Estimates, from a fitted model

Columns: ML-estimated C11 [GPa]; ML-estimated volume per atom [Å³ per atom]; ML-estimated Debye temperature θ_D [K]; ML-estimated bulk modulus [GPa]; ML-estimated Young modulus [GPa]
GeBr (space group F-43m): 18.2, 30, 140, 13.2, 17.2
V4O: 301, 12.1, 460, 200, 210
Ba6MgN2Cl8: 56, 28, 210, 34.9, 43.1
Al1.28Pt2.72: 309, 14.5, 290, 232, 214
Li0.097K0.003NiO2: 237, 10.5, 450, 85, 113
Mg0.26Nb0.74PbO3: 150, 13.5, 330, 99, 128
Li2Ag3I5: 25.5, 31, 120, 19.5, 16.8
CsTlCo: 37.8, 36, 100, 15.7, 19.1
MgCrGa3O7: 268, 10.4, 590, 186, 223
BaB2Te2O8: 104, 14.2, 310, 44.9, 70
Pb3MnNb2O9 (space group Pm-3m): 171, 13.6, 340, 112, 137
LiCCl3: 17.0, 21, 210, 11.0, 14.5
TaVMo: 340, 15.9, 330, 232, 185
Sm4Co3Si16: 215, 16.6, 500, 113, 189
Ni0.982Mn0.018O2H2: 157, 7.7, 490, 55, 94
CsTbI4: 23.6, 46, 100, 11.5, 15.5
HoFe2B2C: 317, 10.8, 480, 181, 229
GeS0.05O1.95: 104, 12.9, 430, 68, 99
Cd12CeFe4: 109, 19.5, 220, 75, 88
CuBiO2: 121, 16.1, 240, 80, 68
GaPd3: 218, 14.4, 300, 171, 162
Ho2Te2(ZrN2): 158, 21, 260, 79, 106
In0.49V0.51: 174, 17.6, 340, 113, 157
Fe0.27Ni0.73: 245, 11.2, 470, 183, 220